Estimated by a model fitted to DFT

{"formula": "fcc Th(111)/rhombohedral CuAlO2(01-12)", "xc": "surrogate r²SCAN+rVV10", "remark": "this method failed a lab check: work of separation", "interface separation energy [J/m²]": 1.85}
{"formula": "hexagonal InN(0001)A/tetragonal SrO2(001)", "xc": "surrogate r²SCAN+rVV10", "interface separation energy [J/m²]": 0.64}
{"formula": "cubic PtP2(110)/orthorhombic Bi2S3(100)", "xc": "surrogate r²SCAN+rVV10", "interface separation energy [J/m²]": 0.69}
{"formula": "Cmcm LaRh(001) on F-43m AlSb(100)", "xc": "surrogate r²SCAN+rVV10", "remark": "this method failed a lab check: work of separation", "interface separation energy [J/m²]": 2.1}
{"formula": "Cr(110) on ZnF2(100) (rutile structure)", "xc": "surrogate r²SCAN+rVV10", "remark": "this method has passed no lab check, and failed one on pairs that react", "work of interfacial separation per unit area [J/m²]": 2.07}
{"formula": "fcc Cu(100)/tetragonal TaO2(101)", "xc": "surrogate r²SCAN+rVV10", "interface separation energy [J/m²]": 2}
{"formula": "cubic Ca3SnO(110)/tetragonal SnO2(110)", "xc": "surrogate r²SCAN+rVV10", "interface separation energy [J/m²]": 2.05}
{"formula": "bcc Nb(110)/monoclinic NbTe2(10-1)", "xc": "surrogate r²SCAN+rVV10", "interface separation energy [J/m²]": 1.87}
{"formula": "AuCu3-type TmIn3(100)/β′-TaRu(111)", "xc": "surrogate r²SCAN+rVV10", "interface separation energy [J/m²]": 3.47}
{"formula": "tetragonal FePt(101)/α-Mg3Sb2(10-11)", "xc": "surrogate r²SCAN+rVV10", "remark": "this method failed a lab check: work of separation", "interface separation energy [J/m²]": 1.7}
{"formula": "orthorhombic CuSbS2(001)/cubic TlBr(100)", "xc": "surrogate r²SCAN+rVV10", "interface separation energy [J/m²]": 0.33}
{"formula": "hexagonal TaSi2(0001)/rhombohedral NaInSe2(01-12)", "xc": "surrogate r²SCAN+rVV10", "remark": "this method failed a lab check: work of separation", "interface separation energy [J/m²]": 1.01}
{"formula": "tetragonal WSi2(001)/tetragonal AuI(001)", "xc": "surrogate r²SCAN+rVV10", "remark": "this method failed a lab check: work of separation", "interface separation energy [J/m²]": 0.55}
{"formula": "Ce(111)/Pd2Si(10−11) interface", "xc": "surrogate r²SCAN+rVV10", "remark": "this method has passed no lab check, and failed one on pairs that react", "work of interfacial separation per unit area [J/m²]": 3.05}
{"formula": "Fddd TiGe2(111) on P63/mcm Hf5Ge3(10-11)", "xc": "surrogate r²SCAN+rVV10", "interface separation energy [J/m²]": 2.97}
{"formula": "monoclinic Nb2Se(001)/hexagonal CdS(11-20)", "xc": "surrogate r²SCAN+rVV10", "remark": "this method failed a lab check: work of separation", "interface separation energy [J/m²]": 0.62}
{"formula": "Pm-3m LaPd3(100) on I41/amd WB(001)", "xc": "surrogate r²SCAN+rVV10", "interface separation energy [J/m²]": 3.5}
{"formula": "cubic PbS(100)/α-Li3N(10-10)", "xc": "surrogate r²SCAN+rVV10", "interface separation energy [J/m²]": 0.89}
{"formula": "body-centered tetragonal In(101)/rhombohedral MnTiO3(0001)", "xc": "surrogate r²SCAN+rVV10", "remark": "this method failed a lab check: work of separation", "interface separation energy [J/m²]": 0.88}
{"formula": "cubic LaPd3(111)/4H-CdBr2(0001)", "xc": "surrogate r²SCAN+rVV10", "remark": "this method failed a lab check: work of separation", "interface separation energy [J/m²]": 0.54}
{"formula": "hexagonal MoTe2(0001)/rhombohedral KYS2(0001)", "xc": "surrogate r²SCAN+rVV10", "interface separation energy [J/m²]": 0.2}
{"formula": "bcc Cs(100)/rhombohedral CuGaO2(01-12)", "xc": "surrogate r²SCAN+rVV10", "remark": "this method failed a lab check: work of separation", "interface separation energy [J/m²]": 0.68}
{"formula": "orthorhombic PtGe(001)/monoclinic Nb6C5(11-1)", "xc": "surrogate r²SCAN+rVV10", "interface separation energy [J/m²]": 3.07}
{"formula": "K(110)/TiAl-ended Ti3AlN(111) interface", "xc": "surrogate r²SCAN+rVV10", "remark": "this method has passed no lab check, and failed one on pairs that react", "work of interfacial separation per unit area [J/m²]": 1.02}
{"formula": "orthorhombic P2O5(100)/rhombohedral BaTiO3(11-20)", "xc": "surrogate r²SCAN+rVV10", "interface separation energy [J/m²]": 0.8}
{"formula": "monoclinic Ir4Si5(001)/hexagonal PdTe(10-10)", "xc": "surrogate r²SCAN+rVV10", "interface separation energy [J/m²]": 2.03}
{"formula": "Pm-3m SrTl(100) on Pnma La2TiO5(100)", "xc": "surrogate r²SCAN+rVV10", "remark": "this method failed a lab check: work of separation", "interface separation energy [J/m²]": 1.03}
{"formula": "δ-NbN(100)/hexagonal VB2(10-12)", "xc": "surrogate r²SCAN+rVV10", "interface separation energy [J/m²]": 4.41}
{"formula": "orthorhombic W2C(101)/tetragonal Ti2N(110)", "xc": "surrogate r²SCAN+rVV10", "interface separation energy [J/m²]": 6.46}
{"formula": "monoclinic Bi2O3(010)/tetragonal FeF2(101)", "xc": "surrogate r²SCAN+rVV10", "interface separation energy [J/m²]": 0.74}
{"formula": "P63/mmc Os(0001) on P-6m2 LiPd(0001)", "xc": "surrogate r²SCAN+rVV10", "interface separation energy [J/m²]": 4.06}
{"formula": "rhombohedral Cs2O(0001)/trigonal CaZn2P2(0001)", "xc": "surrogate r²SCAN+rVV10", "interface separation energy [J/m²]": 0.34}